# Approximate values from a learned model for real and hypothetical materials

With ML-r2SCAN+rVV10, we obtain for Co2H16C13N8O12 (R3) an electron mass parallel to the c-axis of 13.8 m_0. With ML-r2SCAN+rVV10, we obtain for Tl2HgCl4 (Pbam) an electron mass parallel to the c-axis of 0.53 m_0. Calculations on La2PH2I (P-3m1) with ML-r2SCAN yield an electron mass parallel to the c-axis of 0.62 m_0. Calculations on LiCa4Al3H15 (P-1) with ML-r2SCAN+rVV10 yield an electron mass parallel to the c-axis of 0.91 m_0. With ML-r2SCAN, we obtain for Li7InF10 (I-4) an electron mass parallel to the c-axis of 0.96 m_0. With ML-r2SCAN, we obtain for LaAu3F12 (R-3c) an electron mass parallel to the c-axis of 6.9 m_0. With ML-r2SCAN+rVV10, we obtain for Rb4Au2BiSb (Amm2) an electron mass parallel to the c-axis of 0.50 m_0. With ML-r2SCAN, we obtain for SrMg2PN (P4/mmm) an electron mass parallel to the c-axis of 0.227 m_0. Calculations on NaTlPb2I6 (R3) with ML-r2SCAN+rVV10 yield an electron mass parallel to the c-axis of 1.22 m_0. Calculations on NaSr2Fe6SbO13 (P1) with ML-r2SCAN+U yield an electron mass parallel to the c-axis of 5.9 m_0. With ML-r2SCAN, we obtain for Ca2MnZrS5 (Cmc21) an electron mass parallel to the c-axis of 1.35 m_0. With ML-r2SCAN, we obtain for Ca4PbO6 (R-3c) an electron mass parallel to the c-axis of 0.51 m_0. With ML-r2SCAN+rVV10, we obtain for CsK2SrCdBr7 (P-1) an electron mass parallel to the c-axis of 0.53 m_0. Calculations on CaFeScO4 (P2_1/c) with ML-r2SCAN+U yield an electron mass parallel to the c-axis of 19.2 m_0. With ML-r2SCAN+rVV10, we obtain for C7H11ClN2TeS (C2) an electron mass parallel to the c-axis of 2.67 m_0. With ML-r2SCAN+rVV10, we obtain for RaIn4Se7 (C2/c) an electron mass parallel to the c-axis of 0.210 m_0. Calculations on Ba7RaRu4Cl32 (Imm2) with ML-r2SCAN+U+rVV10 yield an electron mass parallel to the c-axis of 18.4 m_0. Calculations on Cs8Pa2PbCl2O9 (P2_1/c) with ML-r2SCAN yield an electron mass parallel to the c-axis of 2.57 m_0. With ML-r2SCAN, we obtain for Ba2CrS4 (P2_1/m) an electron mass parallel to the c-axis of 2.34 m_0. Calculations on MnCr(PO4)2 (P2_1/m) with ML-r2SCAN+U yield an electron mass parallel to the c-axis of 3.7 m_0. Calculations on BaYO(BO3) (C2) with ML-r2SCAN yield an electron mass parallel to the c-axis of 0.65 m_0. With ML-r2SCAN, we obtain for Rb3SbW2O8 (P1) an electron mass parallel to the c-axis of 4.7 m_0. With ML-r2SCAN, we obtain for NaBaBiS3 (Pnma) an electron mass parallel to the c-axis of 1.52 m_0. With ML-r2SCAN, we obtain for Sr4Ca4Zr7MoO24 (P-1) an electron mass parallel to the c-axis of 1.83 m_0.